A fitted model's guesses for possibly hypothetical materials:

the Ag (100)/monolayer BiOI contact was studied in ML-r²SCAN+rVV10 with HSE06 band edges (remark: this method failed a lab check), where its Schottky barrier height for electrons equals -0.57 eV.
the Sb (01-12)/monolayer BiOI contact was studied in ML-r²SCAN+rVV10 with HSE06 band edges (remark: this method failed a lab check), where its Schottky barrier height for electrons equals -0.31 eV.
the Cu (110)/monolayer WS2 contact was studied in ML-r²SCAN+rVV10 with HSE06 band edges (remark: this method failed a lab check), where its Schottky barrier height for electrons equals 0.56 eV.
Within ML-r²SCAN+rVV10 with HSE06 band edges, the ZrTe2/monolayer PtTe2 contact (remark: this method failed a lab check) is found to have a Schottky barrier height for electrons of 0.88 eV.
the Bi (0001)/monolayer GaSe contact was studied in ML-r²SCAN+rVV10 with HSE06 band edges (remark: this method failed a lab check), where its Schottky barrier height for electrons equals 0.64 eV.
the Td-WTe2/monolayer MoS2 contact was studied in ML-r²SCAN+rVV10 with HSE06 band edges (remark: this method failed a lab check), where its Schottky barrier height for electrons equals 0.52 eV.
Within ML-r²SCAN+rVV10 with HSE06 band edges, monolayer ZrS3 on Mg(0001) (remark: this method failed a lab check) is found to have a Schottky barrier height for electrons of 0.01 eV.
Within ML-r²SCAN+rVV10 with HSE06 band edges, the NiSi2 (111)/monolayer Bi2Se3 contact (remark: this method failed a lab check) is found to have a Schottky barrier height for electrons of -0.78 eV.
the Rh (100)/monolayer PdSe2 contact was studied in ML-r²SCAN+rVV10 with HSE06 band edges (remark: this method failed a lab check), where its Schottky barrier height for electrons equals 0.97 eV.
the HfSiS/monolayer HfSe2 contact was studied in ML-r²SCAN+rVV10 with HSE06 band edges (remark: this method failed a lab check), where its Schottky barrier height for electrons equals 0.25 eV.
Within ML-r²SCAN+rVV10 with HSE06 band edges, monolayer phosphorene on Pt(100) (remark: this method failed a lab check) is found to have a Schottky barrier height for electrons of 0.28 eV.
the CoSi2 (110)/monolayer MoSi2N4 contact was studied in ML-r²SCAN+rVV10 with HSE06 band edges (remark: this method failed a lab check), where its Schottky barrier height for electrons equals 1.14 eV.
the Al (110)/monolayer SnO contact was studied in ML-r²SCAN+rVV10 with HSE06 band edges (remark: this method failed a lab check), where its Schottky barrier height for electrons equals 1.63 eV.
Within ML-r²SCAN+rVV10 with HSE06 band edges, the graphite/monolayer InSe contact (remark: this method failed a lab check) is found to have a Schottky barrier height for electrons of 0.45 eV.
Within ML-r²SCAN+rVV10 with HSE06 band edges, monolayer ZrS2 on Rh(110) (remark: this method failed a lab check) is found to have a Schottky barrier height for electrons of 0.65 eV.
monolayer WSSe (Se side down) on Sn(100) was studied in ML-r²SCAN+rVV10 with HSE06 band edges (remark: this method failed a lab check), where its Schottky barrier height for electrons equals 1.04 eV.